Properties predicted by machine learning for possibly hypothetical materials (not first-principles results).

We ran ML-r2SCAN meta-GGA on Zn2Ga2O5 (space group P63/mmc) and found that its modulus of rigidity is 55 GPa.
When Sc6TeIr8Se8O34 (space group Pbam) is calculated with ML-r2SCAN+U, the modulus of rigidity is 51 GPa.
When BaGa2B2O7 (space group Cmcm) is calculated with ML-r2SCAN meta-GGA, the modulus of rigidity is 38 GPa.
When monoclinic VAl5 (space group No. 12) is calculated with ML-r2SCAN meta-GGA, the modulus of rigidity is 70 GPa.
We ran ML-r2SCAN+rVV10 on monoclinic CrTiTe5 (space group No. 11) and found that its modulus of rigidity is 17 GPa.
We ran ML-r2SCAN meta-GGA on tetragonal La19Mg6Ga2Co5Ni (space group No. 119) and found that its modulus of rigidity is 15 GPa.
We ran ML-r2SCAN meta-GGA on tetragonal Yb2AmCdFe2Te6 (space group No. 123) and found that its modulus of rigidity is 23 GPa.
We ran ML-r2SCAN meta-GGA on monoclinic Y4Zr9Mo3N8 (space group No. 5) and found that its modulus of rigidity is 101 GPa.
When C16H16Cl2N4O6 (space group P-1) is calculated with ML-r2SCAN+rVV10, the modulus of rigidity is 6 GPa.
We ran ML-r2SCAN+rVV10 on MoRu3C8N8H20F24 (space group P1) and found that its modulus of rigidity is 8 GPa.
We ran ML-r2SCAN meta-GGA on tetragonal Li8O(O2)3 (space group No. 108) and found that its modulus of rigidity is 43 GPa.
We ran ML-r2SCAN meta-GGA on PdCu (space group Pmm2) and found that its modulus of rigidity is 51 GPa.
When trigonal Zn2InAsTe2 (space group No. 156) is calculated with ML-r2SCAN+rVV10, the modulus of rigidity is 26 GPa.
We ran ML-r2SCAN+rVV10 on orthorhombic Pu3Ta3Ge10Se8S14 (space group No. 31) and found that its modulus of rigidity is 20 GPa.
We ran ML-DFT (PBEsol) on PdTl2 (space group I4/mcm) and found that its modulus of rigidity is 21 GPa.
When trigonal CoPtVO6 (space group No. 149) is calculated with ML-r2SCAN+U, the modulus of rigidity is 106 GPa.